These calculated values have been blurred a little, so none is exact

Q: What does approximate DFT (r2SCAN) give for B migration by the vacancy mechanism in Si (Fd-3m) (diamond-cubic, on Si's site, paired with a vacancy of Si, charge 0, unpaired electrons: 1)?
A: The 3D migration energy barrier E_m is 2.19 eV.